Rough figures, taken from calculations and perturbed at random

We ran approximate DFT-r2SCAN on Sᵢ migration in ordered In₀.₅Ga₀.₅As (space group P4̄m2, no. 115) (ordered zinc-blende, charge state 0) and found that its barrier to migration along the (0 0 1) plane is 0.5 eV.
When Pdᵢ migration in ZnS (zinc sulfide) (space group F4̄3m, no. 216) (zinc-blende, charge state 0) is calculated with approximate DFT-r2SCAN, the migration barrier in all three dimensions is 0.33 eV.